Rough figures, taken from calculations and perturbed at random.

The value we adopt for the approximate r2SCAN with HSE06 band edges Ec − EF at the interface of YNi in contact with gallium nitride (000-1) (remark: this method failed its lab check) is about 0.67 eV.
The approximate HSE06 number for the migration barrier along [0 0 1] of phosphorus diffusing interstitially in rutile SnO2 (charge state +3) (remark: At the lowest form or the saddle a carrier is only weakly bound, and spreads over much of the supercell) is 1.63 eV.
The value we adopt for the approximate HSE06 partition energy ΔE_part (Si0.75Ge0.25 − Si) of C substituting for Ge or Si at the Si0.75Ge0.25/Si(110) heterointerface (1.19×10¹⁴/cm²) (remark: the alloy is an ordered stand-in) is 0.0 eV.
The E_seg (relative to bulk In0.5Ga0.5P) that approximate r2SCAN assigns to Si replacing Ga or In at the interface of In0.5Ga0.5P grown on GaAs(001) (1.56×10¹⁴/cm²) is about 0.06 eV.
Checked the approximate HSE06 metastable (+3/+2) triple donor level below the conduction band for a N_{i}-S_{O} pair in m-HfO2 (remark: S_O–N_i(+3) can rearrange into a lower defect; S_O–N_i can rearrange into a lower defect; a level of S_O–N_i may be missing) and got about 3.49 eV.
If approximate r2SCAN+rVV10 with HSE06 band edges is used for the PtTeSe/antimony telluride vdW heterojunction (remark: this method failed a lab check: barrier for holes), the resulting valence band offset (Sb2Te3 relative to PtTeSe) is 0.01 eV.
The migration energy barrier Em parallel to the (1 0 0) plane that approximate HSE06 assigns to arsenic diffusing interstitially in monoclinic HfO2 (charge state -1) is about 2.11 eV.
What does approximate HSE06 give for the (+2/−1) transition level above the valence band of a C_{N}-C_{N} pair in Ga1 N1? 1.2 eV.
In the case of B in Pd at 450 K, the ΔG_seg (bulk → GB) from approximate r2SCAN is -0.4 eV.
With the approximate r2SCAN+rVV10 with HSE06 band edges functional, the conduction band offset (MoTeS relative to PtSSe) for the MoTeS/PtSSe vdW heterojunction works out to -0.39 eV.
According to approximate r2SCAN+rVV10 with HSE06 band edges, the valence band offset (MoTeS relative to Mo0.25W0.75Te2) for the Mo0.25W0.75Te2/MoTeS vdW heterojunction (remark: unreliable, as it has next to no gap; this method failed a lab check: barrier for holes) equals about -0.70 eV.
The table lists the approximate HSE06 E_bind for neutral defects (energy released on pairing) for a C_{i}-S_{C} pair in diamond (C) (remark: the host may rearrange around S_C–C_i(0)) as about 5.85 eV.
The table lists the approximate r2SCAN+rVV10 with HSE06 band edges conduction band offset (AlInP2 relative to SrCO3) for AlInP2(100) (P-4m2) [zincblende (110)] deposited on strontium carbonate (001) (Pnma) as -1.95 eV.
As for the Cu Σ11(113) grain boundary with S substituted at the tight site, the ΔE_seg per defect with approximate r2SCAN (Ansatz, on a learned potential's structure, mesh ang: 32) comes out at about -0.06 eV.
